NiV$_2$N (R$\bar{3}$m) by ML-DFT (r2SCAN) (remark: probably metallic, and in good metals electrons carry most of the heat) → minimum lattice thermal conductivity 1.8 W m-1 K-1
FeWSe2S2 (P-6m2) by ML-r2SCAN+rVV10 shifted to the HSE06 gap → optical birefringence (λ → ∞) 1.1